Estimates for ideal, clean interfaces

Within ML-predicted r²SCAN+rVV10, L12 HfIr3(111) on a delafossite PtCoO2(0001) substrate is found to have an ideal work of separation (W_sep) of 6.41 J/m^2.